{"formula": "Ga₅Zr", "sg": "Cmmm", "xc": "ML-r2SCAN", "elastic constant (C66) [GPa]": 34.4}
{"formula": "AuMgAs₂", "sg": "Cmcm", "xc": "ML-r2SCAN+rVV10", "least unscreened plasma energy over polarisations [eV]": 2.95}
{"formula": "AgAu7Zn2", "sg": "I4/mmm", "xc": "ML-r2SCAN", "interband ε2 (2 eV)": 4.59}
{"formula": "CuRhTa", "sg": "I4/mmm", "xc": "ML-r2SCAN", "lowest plasmon [eV]": 13.7}
{"formula": "Zn₃RhGa₄", "sg": "P4/mmm", "xc": "ML-r2SCAN", "reflectance (650 nm) [%]": 73.3}
{"formula": "Sr₆Rb₆SbAs₃P₂", "sg": "P-1", "xc": "ML-r2SCAN+rVV10 shifted to the HSE06 gap", "birefringence at long wavelengths": 0.050}
{"formula": "AlGa₅Mg", "sg": "P4/mmm", "xc": "ML-r2SCAN", "reflectance (450 nm) [%]": 83.9}
{"formula": "Al₂Ca₅P₆", "sg": "Pbam", "xc": "ML-r2SCAN+rVV10", "Debye temperature [K]": 491}
{"formula": "SnIrCa₄", "sg": "C2/c", "xc": "ML-r2SCAN", "spin polarisation of current [%]": -1}
{"formula": "Ca₂AgF₁₁", "sg": "P6₃/m", "xc": "ML-HSE06", "predicted band gap with spin-orbit coupling [eV]": 2.23}
{"formula": "CdCu₂GeSe₂S₂", "sg": "Fmm2", "xc": "ML-r2SCAN shifted to the HSE06 gap", "efficiency of an ideal solar cell 0.5 μm thick by direct absorption [%]": 32.1}
{"formula": "Ca2AgZn", "sg": "P21/m", "xc": "ML-r2SCAN", "elastic constant (C33) [GPa]": 51}